Surrogate-model predictions

With ML-HSE06, we obtain for the nearest-neighbour pair of substitutional Ni on the Hf site and substitutional Li on the Hf site in HfO2 in Pca21 a pair binding energy at total charge -1 of 1.3 eV.
With estimated HSE06, we obtain for a nearest-neighbor pair of a F atom at an interstitial site and Ti at an Al site in θ-Al2O3 in C2/m a binding energy (positive if they attract) (Ti_Al(0) + F_i(-1) → Ti_Al–F_i(-1)) of 0.46 eV.